These calculated values have been blurred a little, so none is exact

Formula	Case	Theory	Remark	Result
diamond (C)	1NN complex of As at a site normally held by C with the N-on-C substitution	approximate HSE06	-	neutral complex dissociation energy 2.52 eV
β-Si3N4	O_N substitution next to a phosphorus atom occupying a silicon site	approximate HSE06	the host may rearrange around O_N(-1)	reaction energy gain for O_N(-1) + P_Si(+1) → O_N–P_Si(0) 2.4 eV